Approximate values: calculated results with some random noise added.

For the C_O-Ca_Zr associate in monoclinic ZrO2 (P21/c) (remark: the host may rearrange around C_O–Ca_Zr(+1)), the metastable donor ionization energy (+1/0) expected from approximate hybrid DFT (HSE06) is 2.13 eV.
The E_rel (lowest found at r = 3.64 Å, q = -2, zero at the nearest pair) that approximate DFT (r2SCAN) assigns to the N_O-N_O associate in m-HfO2 is -0.04 eV.
This section concerns the F_S-Re_Mo associate in 2H-MoS2 (P63/mmc), whose acceptor ionization energy (0/−1) in approximate DFT (r2SCAN) is 0.97 eV.
For a system consisting of Cu2WS4 on GaS (remark: this method failed a lab check: barrier for holes), the approximate r2SCAN+rVV10 with HSE06 band edges VBO (GaS relative to Cu2WS4) is -0.2 eV.
Going by approximate hybrid DFT (HSE06), the E_b (neutral pair from neutral constituents, isolated defects minus complex) for the Al_Ga-Sn_In associate in ZnGaInO4 (P2/m, an ordered alloy) should be -0.1 eV.
This section concerns Ga3Ni on amorphous SiO2 (remark: a learned potential made the glass), whose unrelaxed work of adhesion in approximate DFT (r2SCAN) is 0.17 J/m^2.
With exchange and correlation described by approximate hybrid DFT (HSE06), the metastable (+2/+1) charge transition level above the VBM for O on As's site next to interstitial H in zinc-blende GaAs (F-43m) is about 0.65 eV.
The acceptor ionization energy (0/−1) obtained with approximate DFT (r2SCAN) for the Ga_Al-Va_O associate in sapphire (Al2O3) is 6.36 eV.
Approximate hybrid DFT (HSE06) puts the relative energy (Ga site in the 2nd atomic layer of In0.5Ga0.5As vs. main interface site) for the Mn-for-Ga or Mn-for-In substitution at the heterointerface of In0.5Ga0.5As on (001)-oriented InP (1.43×10¹⁴ per cm²) at about -0.04 eV.
Within the approximate hybrid DFT (HSE06) approximation, the (+2/+1) charge transition level below the CBM for the Al_Zr-H_i associate in monoclinic ZrO2 (P21/c) (remark: the host may rearrange around Al_Zr–H_i(+2)) takes the value about 4.63 eV.
Going by approximate hybrid DFT (HSE06), the bulk-to-interface segregation energy ΔE_seg (In0.25Ga0.75N bulk reference) for the Zn-for-Ga or Zn-for-In substitution at the heterointerface of In0.25Ga0.75N on (0001)-oriented GaN (2.85×10¹⁴ per cm²) should be about 0.02 eV.
